Q: What does ML-r2SCAN+rVV10 give for the Pd2Si(11−21)–Bi(0001) interface (remark: this method failed a lab check)?
A: The interfacial work of separation is 1.1 J m-2.

Task: estimate the ML-r2SCAN+rVV10 result for the NaF(001)–Be(0001) interface (remark: this method failed a lab check).
Answer: interfacial work of separation 0.2 J m-2

Q: What does ML-r2SCAN+rVV10 give for In(101) on PbF2(111) (fluorite structure) (remark: this method failed a lab check)?
A: The interfacial work of separation is 0.4 J m-2.

Task: estimate the ML-r2SCAN+rVV10 result for the corundum-type Al2O3(0001)–Zn(0001) interface (remark: this method failed a lab check).
Answer: interfacial work of separation 0.8 J m-2